ML-HSE06+D3 predicts that Sc2BAlS6 in R3m has a predicted electronic band gap of 2.10 eV.
ML-HSE predicts that BaSeO4 in Cmcm has a predicted electronic band gap of 5.99 eV.
ML-HSE predicts that RbAg3Zn4F12 in Im-3 has a predicted electronic band gap of 3.86 eV.
ML-HSE predicts that Ba3Sc2Si3B3O12F9 in P21/c has a predicted electronic band gap of 7.36 eV.
ML-DD-r2SCANH with spin-orbit coupling predicts that RbBaInMoO6 in F-43m has a predicted electronic band gap of 4.24 eV.
ML-HSE gives Rb2KAgSe2 in P21 a predicted electronic band gap of 2.50 eV.
ML-HSE gives Cu3AsO4 in P-43m a predicted electronic band gap of 0.00 eV.
ML-HSE predicts that K4Ba(CN2)3 in Im-3m has a predicted electronic band gap of 4.49 eV.